Neural-network predictions (not first-principles results):

## cubic In24Si8PtO30 (space group #225)
ML-r²SCAN results
hole effective mass: 6.3 m_e

## monoclinic LiNiCr(PO4)2 (space group #8)
ML-HSE results
predicted VBM–CBM gap: 4.55 eV

## orthorhombic Y5Re4Si6 (space group #71)
ML-GGA-PBEsol results
modulus of elasticity in shear: 84 GPa

## As2Se3(001) [C2/m] covered by pyroxene-type BiGaO3(001)
ML-r²SCAN+rVV10 with HSE06 band edges results
ΔEv (BiGaO3 relative to As2Se3): -1.89 eV

## bilayer SiTe2
ML-r²SCAN+rVV10 results
remark: this method failed a lab check
work of adhesion (Wad): 0.296 J m-2

## a-SiO2/a-HfO2 (Ga oxide layer, 3.6×10¹⁴ cations cm⁻²)
ML-r²SCAN results
remark: a learned potential made the glass; this method failed a lab check; the HfO2 is largely crystalline
Vth shift: 0.134 V

## InAlAs (In content 68.75%)–Zn0.4375Cd0.0625Mg0.5Se heterointerface, coherently strained to (001)-oriented GaAs
ML-HSE06 + spin-orbit coupling results
remark: this method failed a lab check
ΔEc (Zn0.4375Cd0.0625Mg0.5Se relative to In0.6875Al0.3125As): 0.34 eV

## Mo3Os–β-Ga2O3(100) interface
ML-r²SCAN results
interfacial energy: 1.48 J m-2

## rhombohedral Y6MoO12 (space group #148), point defect H_{i}
ML-DD-RSH-CAM results
remark: further charges may be stable
ε(+/0) − Ev: 3.32 eV

## TiC(100) contact to ZrSe2 monolayer
ML-r²SCAN+rVV10 with HSE06 band edges results
remark: this method failed a lab check
electron injection barrier: 0.25 eV

## orthorhombic KCP (space group #59), (101) surface, from the bulk band edges
ML-r²SCAN results
IP: 5.18 eV

## MgSSe (Se content 18.75%)–In0.3125Al0.6875As0.3125P0.6875 heterointerface, coherently strained to (001)-oriented GaAs
ML-HSE06 + spin-orbit coupling results
remark: this method failed a lab check
ΔEc (In0.3125Al0.6875As0.3125P0.6875 relative to MgS0.8125Se0.1875): -0.28 eV